Values estimated by a neural network for known or invented materials (not simulated directly).

Formula; Symmetry; Theory; ρ_0λ product [×10⁻¹⁶ Ω m²]
Pt8Au; I4/mmm; ML-DFT-r2SCAN; 5.74
Ni4Co6GaCrLa3; Cmmm; ML-DFT-r2SCAN; 26.9